Approximate values: calculated results with some random noise added.

Modelling the O-C pair (O_N–C_N) in sinoite (Si2N2O) (remark: C_N–O_N(0) has rearranged away from the named sites) with approximate HSE06 hybrid DFT, one finds that the (0/-2) CTL below the CBM is about 1.75 eV.
Next is the 2D heterostructure tin diselenide/Mo0.5W0.5Te2 (remark: unreliable, as it has next to no gap; this method failed a lab check: barrier for holes), where approximate r²SCAN+rVV10 with HSE06 band edges puts the valence-band offset (Mo0.5W0.5Te2 minus SnSe2) at 1.06 eV.
Approximate HSE06 hybrid DFT predicts the binding energy (neutral defects, energy released on pairing) for Na on Zn's site next to S on O's site in wurtzite ZnO (P63mc) (remark: a level of Na_Zn may be missing) to be about 0.47 eV.
Evaluating the highest transition-state energy among solute hops for Mg migration by the vacancy mechanism in GaSb (F-43m, zinc-blende, on Ga's site, paired with a vacancy of Ga, charge -4) (remark: The guest and the vacancy have formal charges of one sign, so they may repel, and be kept together only by the definition; In r2SCAN a form with the empty site further from the guest, or the host further rearranged, lies up to 0.1 eV below the lowest compact form; The r2SCAN search in 128 sites also met a path whose top is at only about 1.6 eV) with approximate HSE06 hybrid DFT gives about 0.87 eV.
Q: What is the approximate HSE06 hybrid DFT metastable (-1/-2) CTL above the VBM for Ge on Al's site next to interstitial H in wurtzite AlN (P63mc)? A: 4.6 eV.
